# A fitted model's guesses for possibly hypothetical materials

[ML-r2SCAN+rVV10 with HSE06 band edges] ZrO2-terminated BaZrO3(001) (cubic perovskite structure)/Ru(0001) interface: n-type Schottky barrier = 1.8 eV
[ML-r2SCAN+rVV10 with HSE06 band edges] Rh(001) on PbWO4(001) (scheelite structure): n-type Schottky barrier = 1.9 eV
[ML-r2SCAN+rVV10 with HSE06 band edges] TiAl(101) on BaF2(110) (fluorite structure): n-type Schottky barrier = 2.4 eV
[ML-r2SCAN+rVV10 with HSE06 band edges] BaWO4(001) (scheelite structure)/Nb(110) interface: n-type Schottky barrier = 1.5 eV
[ML-r2SCAN+rVV10 with HSE06 band edges] Os(0001) on GeO2(110) (rutile structure): n-type Schottky barrier = 1.1 eV
[ML-r2SCAN+rVV10 with HSE06 band edges] HfO2(111) (baddeleyite structure)/Fe(110) interface: n-type Schottky barrier = 1.7 eV
[ML-r2SCAN+rVV10 with HSE06 band edges] LaScO3(010) (orthorhombic perovskite structure)/Sb(0001) interface: n-type Schottky barrier = 2.9 eV
[ML-r2SCAN+rVV10 with HSE06 band edges] CaF2(111) (fluorite structure)/Rh(111) interface: n-type Schottky barrier = 4.2 eV
[ML-r2SCAN+rVV10 with HSE06 band edges] Zn(0001) on NaCl(110) (rock salt structure): n-type Schottky barrier = 2.8 eV
[ML-r2SCAN+rVV10 with HSE06 band edges] LiF(110) (rock salt structure)/RuAl(110) interface: n-type Schottky barrier = 5.7 eV
[ML-r2SCAN+rVV10 with HSE06 band edges] Cd(0001) on CaWO4(112) (scheelite structure): n-type Schottky barrier = 1.0 eV
[ML-r2SCAN+rVV10 with HSE06 band edges] Ag(001) on LiNbO3(11−20) (lithium niobate structure): n-type Schottky barrier = 0.7 eV
[ML-r2SCAN+rVV10 with HSE06 band edges] HfO2(001) (tetragonal zirconia structure)/Cd(0001) interface: n-type Schottky barrier = 1.2 eV
[ML-r2SCAN+rVV10 with HSE06 band edges] KMgF3(110) (cubic perovskite structure)/CuPd(110) interface: n-type Schottky barrier = 3.9 eV
[ML-r2SCAN+rVV10 with HSE06 band edges] MgAl2O4(001) (spinel structure)/Mo(110) interface: n-type Schottky barrier = 2.8 eV
[ML-r2SCAN+rVV10 with HSE06 band edges] Pd(111) on SnO2(110) (rutile structure): n-type Schottky barrier = 0.2 eV
[ML-r2SCAN+rVV10 with HSE06 band edges] CaWO4(112) (scheelite structure)/Cu(001) interface: n-type Schottky barrier = 1.2 eV
[ML-r2SCAN+rVV10 with HSE06 band edges] Mo(110) on HfSiO4(101) (zircon structure): n-type Schottky barrier = 3.0 eV
[ML-r2SCAN+rVV10 with HSE06 band edges] ThO2(110) (fluorite structure)/Au(111) interface: n-type Schottky barrier = 4.3 eV
[ML-r2SCAN+rVV10 with HSE06 band edges] CaSnO3(001) (orthorhombic perovskite structure)/Au(001) interface: n-type Schottky barrier = 1.3 eV
[ML-r2SCAN+rVV10 with HSE06 band edges] CuAlO2(01−12) (delafossite structure)/TiAl(101) interface: n-type Schottky barrier = 1.7 eV
[ML-r2SCAN+rVV10 with HSE06 band edges] V(110) on ZrSiO4(100) (zircon structure): n-type Schottky barrier = 1.8 eV
[ML-r2SCAN+rVV10 with HSE06 band edges] NiAl(110) on LaInO3(100) (orthorhombic perovskite structure): n-type Schottky barrier = 1.2 eV
[ML-r2SCAN+rVV10 with HSE06 band edges] Ag(001) on TiO2-ended SrTiO3(001) (cubic perovskite structure): n-type Schottky barrier = 0.2 eV